Estimated by a model fitted to DFT

## monoclinic HfO2, nearest-neighbour configuration of an interstitial K atom and one Se atom in place of a host O atom
ML-predicted HSE06 results
binding energy (positive if they attract) (Se_O(0) + K_i(+1) → Se_O–K_i(+1)): 0.18 eV

## zinc-blende SiGe, first-neighbour pair formed by Ga on the Si sublattice and one Sc atom in place of a host Si atom, an ordered alloy
ML-estimated HSE06 results
energy released by the reaction Ga_Si(-1) + Sc_Si(-1) + h⁺ → Ga_Si–Sc_Si(-1): -0.07 eV

## β-Ga2O3, extra Na atom between lattice sites immediately neighbouring C at a site normally held by O
ML-HSE06 results
energy lowering upon pairing, C_O(0) + Na_i(+1) → C_O–Na_i(+1): 0.05 eV

## silicon, Te on the Si sublattice directly beside interstitial Mn
estimated HSE06 results
neutral-state association energy: 0.8 eV

## zinc-blende GaP, Na on Ga's site next to interstitial H
ML-predicted HSE06 results
binding energy (Fermi level at the valence band's top): 1.12 eV

## θ-Al2O3, C occupying one O site and substitutional Li on the Al site on neighbouring sites
estimated HSE06 results
stabilization energy of the pair in C_O(0) + Li_Al(-2) → C_O–Li_Al(-2): -0.11 eV

## alpha-GaN, extra Mn atom between lattice sites adjacent to Li substituting for Ga
estimated HSE06 results
binding energy (positive if they attract) (Li_Ga(-2) + Mn_i(+2) → Li_Ga–Mn_i(0)): 3.39 eV

## β-Si3N4, Te_N substitution paired with Ti at a Si site
surrogate HSE06 results
binding energy (positive if they attract) (Te_N(+1) + Ti_Si(0) → Te_N–Ti_Si(+1)): 0.53 eV

## tungstenite (WS2) in P63/mmc, H atom at an interstitial site beside Li on the W site
surrogate HSE06 results
complex binding energy for total charge -2: 2.33 eV

## bixbyite In2O3, complex of one S atom in place of a host O atom and Al on the In sublattice at nearest-neighbour separation
ML-predicted HSE06 results
binding energy (positive if they attract) (Al_In(0) + S_O(+6) → Al_In–S_O(+6)): 1.15 eV

## cuprite Cu2O, N substituting for O and the Li_Cu substitutional defect on neighbouring sites
ML-HSE06 results
pair binding energy (Li_Cu(0) + N_O(-1) → Li_Cu–N_O(-1)): -0.21 eV

## germanium, B_Ge-F_i complex
ML-predicted HSE06 results
binding energy for B_Ge(-1) + F_i(+1) → B_Ge–F_i(0): 0.72 eV